Learned estimates of DFT results:

compound	functional	remark	static dielectric constant
a-Zn-Ga-Ge-O (cation ratio Zn:Ga:Ge = 41:37:22)	ML-r²SCAN	a learned potential made the glass	11
a-Sn-Zn-Al-Ga-O (cation ratio Sn:Zn:Al:Ga = 74:14:7:5)	ML-r²SCAN	a learned potential made the glass	14
a-(Y0.86Bi0.14)2O3	ML-r²SCAN	a learned potential made the glass	20
a-In-Sn-Zn-Si-O (cation ratio In:Sn:Zn:Si = 51:24:16:9)	ML-r²SCAN	a learned potential made the glass	14
amorphous Si49B29Ge13Mo9 oxide	ML-r²SCAN	a learned potential made the glass	4.4
a-Ti-La-Sr-Si-O (cation ratio Ti:La:Sr:Si = 51:32:11:6)	ML-r²SCAN	a learned potential made the glass	22
a-Al-Ba-Si-Hf-O (cation ratio Al:Ba:Si:Hf = 54:22:12:12)	ML-r²SCAN	a learned potential made the glass	10
amorphous germanium-silicon-arsenic-selenium (40 at.% Ge, 26 at.% Si, 5 at.% As and 29 at.% Se)	ML-r²SCAN	a learned potential made the glass	16
amorphous Al66Sr34 oxynitride with 28% N	ML-r²SCAN	a learned potential made the glass	11
amorphous indium-germanium-tellurium-selenium (3 at.% In, 9 at.% Ge, 27 at.% Te and 61 at.% Se)	ML-r²SCAN	a learned potential made the glass	17
amorphous Y/Si/P-doped Al2O3 (10 cation % Y, 5 cation % Si and 3 cation % P)	ML-r²SCAN	a learned potential made the glass	9
amorphous Sn/Hf-doped In2O3 (13 cation % Sn and 6 cation % Hf)	ML-r²SCAN	a learned potential made the glass	16
a-Al-Hf-B-Y-O (cation ratio Al:Hf:B:Y = 43:28:21:8)	ML-r²SCAN	a learned potential made the glass	11
a-Sn-Si-W-O (cation ratio Sn:Si:W = 56:28:16)	ML-r²SCAN	a learned potential made the glass	10
a-Te-Si-Pb-O (cation ratio Te:Si:Pb = 61:28:11)	ML-r²SCAN	a learned potential made the glass	16
amorphous Zr70Ba30 oxynitride with 68% N	ML-r²SCAN	a learned potential made the glass	23